{"formula": "Ca2N2Sr", "sg": "P-3m1", "case": "(10-10) surface", "xc": "ML-DFT (r2SCAN)", "predicted forbidden gap width at the crystal surface [eV]": 0.89}
{"formula": "Bi2GdIS4", "sg": "P4/mmm", "case": "(001) surface", "xc": "ML-DFT (r2SCAN)", "predicted forbidden gap width at the crystal surface [eV]": 1.34}
{"formula": "GeHgSe", "sg": "Pmn21", "case": "(010) surface", "xc": "ML-r2SCAN+rVV10", "predicted forbidden gap width at the crystal surface [eV]": 0.43}
{"formula": "As2O8Rb2Th", "sg": "P21/c", "case": "(100) surface", "xc": "ML-DFT (r2SCAN)", "predicted forbidden gap width at the crystal surface [eV]": 4.59}
{"formula": "TiV(PO4)2", "sg": "P1", "case": "(1-10) surface", "xc": "ML-r2SCAN+U", "predicted forbidden gap width at the crystal surface [eV]": 0.70}
{"formula": "C10H17NO3S", "sg": "P-1", "case": "(-221) surface", "xc": "ML-DFT (r2SCAN)", "predicted forbidden gap width at the crystal surface [eV]": 3.76}
{"formula": "Lu4NPSe3", "sg": "P21", "case": "(100) surface", "xc": "ML-r2SCAN+rVV10", "predicted forbidden gap width at the crystal surface [eV]": 1.14}
{"formula": "Ba2Mo3O10", "sg": "C2/m", "case": "(001) surface", "xc": "ML-r2SCAN+U", "predicted forbidden gap width at the crystal surface [eV]": 1.14}
{"formula": "Ag2HgS2SnTe2", "sg": "C2", "case": "(100) surface", "xc": "ML-r2SCAN+rVV10", "predicted forbidden gap width at the crystal surface [eV]": 0.23}
{"formula": "Bi2Ca2Se6", "sg": "P21/c", "case": "(011) surface", "xc": "ML-DFT (r2SCAN)", "predicted forbidden gap width at the crystal surface [eV]": 0.71}
{"formula": "Al16Gd8La8O47", "sg": "Pm", "case": "(10-1) surface", "xc": "ML-DFT (r2SCAN)", "predicted forbidden gap width at the crystal surface [eV]": 1.10}
{"formula": "AlBiO3", "sg": "Pnma", "case": "(001) surface", "xc": "ML-r2SCAN+U", "predicted forbidden gap width at the crystal surface [eV]": 2.63}